Approximate values: calculated results with some random noise added.

In the case of the In0.25Ga0.75As/GaAs(001) heterostructure with an interfacial As atom replaced by N (1.56·10¹⁴ at./cm²), the ΔE_seg (In0.25Ga0.75As bulk → interface) from approximate hybrid DFT (HSE06) is about 0.03 eV.
For the ΔE_seg (AlAs bulk → interface) of the AlAs/GaAs(001) heterostructure with an interfacial As atom replaced by N (0.78·10¹⁴ at./cm²), approximate DFT (r2SCAN) yields about 0.0 eV.
According to approximate DFT (r2SCAN), the ΔE_seg (GaN bulk → interface) for aluminum sitting on gallium or indium sites where the In0.25Ga0.75N layer meets the underlying GaN(0001) (2.85·10¹⁴ at./cm²) equals -0.1 eV.
Our approximate DFT (r2SCAN) estimate of the E(impurity at interface) − E(impurity in bulk Si) for Te in place of Ge or Si at the interface of Si0.5Ge0.5 on Si(111) (0.65×10¹⁴ per cm²) (remark: the alloy is an ordered stand-in) is about 0.1 eV.
